| crystal | space group | case | method | result |
|---|---|---|---|---|
| LiPd3O6 | Cmmm | - | ML-HSE06 hybrid DFT | predicted band gap Eg 0.1 eV |
| V in Ta at 850 K | - | - | ML-r2SCAN meta-GGA | grain boundary segregation free energy -0.4 eV |
| Tl3CrSb2O9(2 2 -1) surface | C2/c | - | ML-r2SCAN+U | ionization energy 5.5 eV |
| Ag | P63/mmc | dilute Cu solute | ML-r2SCAN meta-GGA | impurity solution energy relative to its pure element 0.4 eV |